MgP4 in P21/c; ML-r2SCAN meta-GGA; mean lattice thermal conductivity with one isotope of each element at 300 K by the Boltzmann equation in r2SCAN 8.1 W/(m K)